Surrogate-model predictions

ML-r2SCAN+rVV10 gives the P63/mmc Be(10-11)/P4/mmm FePt(101) interface a work of separation of 4.4 J/m². ML-r2SCAN+rVV10 gives P63/mmc Sr(10-10) on P21/m Pt6Si5(001) a work of separation of 2.48 J/m². ML-r2SCAN+rVV10 gives Pmmn Cu3Al(001) on P6/mmm NdGa2(0001) a work of separation of 2.69 J/m². ML-r2SCAN+rVV10 gives the Pm-3m RuAl(110)/R3m InSe(0001) interface (remark: this method failed a lab check: work of separation) a work of separation of 0.98 J/m². ML-r2SCAN+rVV10 gives the Bi(0001)/Co-terminated CoSi(111) interface (remark: this method has passed no lab check, and failed one on pairs that react) a work of separation of 0.99 J/m². ML-r2SCAN+rVV10 predicts that the R-3m Ba2PCl(10-14)/I4/mmm Sr4P2O(001) interface has a work of separation of 1.09 J/m². ML-r2SCAN+rVV10 gives the Pa-3 MgSe2(110)/F-43m ScAuSn(110) interface a work of separation of 1.92 J/m². ML-r2SCAN+rVV10 predicts that the Sn(100)/ThO2(111) interface (remark: this method failed a lab check: a work of adhesion's change between two substrates) has a work of separation of 0.47 J/m².